Learned estimates of DFT results for materials that may not exist (not simulated directly).

Within ML-r2SCAN+rVV10, Ba$_{2}$Ca$_{2}$Sb$_{2}$S (I4/mmm) is found to have an electron effective mass along c of 0.86 m₀. LiAgBr$_{2}$ (P3m1) was studied in ML-r2SCAN+rVV10, where its electron effective mass along c equals 0.37 m₀. Within ML-r2SCAN, Ba$_{8}$O$_{7}$(O$_{2}$) (C2/m) is found to have an electron effective mass along c of 0.95 m₀. LiAgAt$_{2}$ (P3m1) was studied in ML-r2SCAN+rVV10, where its electron effective mass along c equals 0.222 m₀. Within ML-r2SCAN+U, La$_{2}$CePuMo$_{4}$S$_{16}$ (Pc) is found to have an electron effective mass along c of 8.5 m₀. K$_{3}$Ba$_{2}$Al$_{2}$BiI$_{2}$O$_{13}$ (Cc) was studied in ML-r2SCAN, where its electron effective mass along c equals 1.05 m₀. Within ML-r2SCAN, Mg$_{2}$Co$_{3}$BS$_{8}$ (R$\bar{3}$m) is found to have an electron effective mass along c of 0.91 m₀. Li2LaYTe4 (I-42m) was studied in ML-r2SCAN+rVV10, where its electron effective mass along c equals 0.62 m₀. Within ML-r2SCAN+rVV10, O$_{6}$H$_{8}$Cl$_{8}$As$_{4}$Pt (Pnnm) is found to have an electron effective mass along c of 1.89 m₀. Within ML-r2SCAN, CsK3(NO3)4 (P4122) is found to have an electron effective mass along c of 4.3 m₀. LaSn$_{2}$F$_{11}$ (Ibam) was studied in ML-r2SCAN+U, where its electron effective mass along c equals 0.74 m₀. Within ML-r2SCAN, Na$_{5}$La$_{4}$Si$_{4}$O$_{16}$F (I$\bar{4}$) is found to have an electron effective mass along c of 1.63 m₀. Within ML-r2SCAN+rVV10, LiAl$_{2}$AgS$_{4}$ (P$\bar{1}$) is found to have an electron effective mass along c of 0.35 m₀. Within ML-r2SCAN, Cd$_{3}$Ge$_{3}$Te$_{2}$Se$_{4}$ (R3) is found to have an electron effective mass along c of 0.30 m₀. Ca₂YTiVGeO₁₀ (P1) was studied in ML-r2SCAN, where its electron effective mass along c equals 3.8 m₀. Within ML-r2SCAN, H$_{24}$C$_{6}$Br$_{2}$N$_{3}$Cl (Pmn2$_{1}$) is found to have an electron effective mass along c of 0.98 m₀.